# Output of a DFT surrogate for possibly hypothetical materials

With ML-DFT-HSE06, we obtain for a (310) slab of cesium tin fluoride (Cs<sub>3</sub>SnF<sub>7</sub>) (P4/mbm) (from the bulk band edges) an ionization potential of 7.86 eV.